Estimates, from a fitted model

ML-estimated bandgap [eV]
HfSeO 2.5
Ca2HfO3F2 6.0
Rb2CrS4 1.6
La0.38Sr1.62NiO4 1.0
SrZnSnSe4 2.1
AlIn2BiS6 1.8
Ba2As1.12Sb0.88S5 1.9
Pd0.92Ru0.08Se2 (Pbca) 0.61
Li2ZnHfS3Se 2.5
Mg0.1Li0.9Ge1.8Ga0.2N3 (Cmc2_1) 3.8
NdYBiBO6 3.3
BeHg3Se2F4 2.7
Cs2.4K0.6IO5 3.3
Eu0.04Ba0.96S 2.9
IrS1.99Se0.01 (P-3m1) 0.9
Pb0.97Cu0.03Se 0.27
TlIr5S8 0.8
TlYbCl3 2.5
Cs2In0.1Sn0.9I5.91 1.2
Rb2TeSe3 1.7
B0.8Al0.2As 1.8
KNdAl2S6 3.0
Rb4Hf3O14 4.8
Hg0.74Zn0.26S 1.1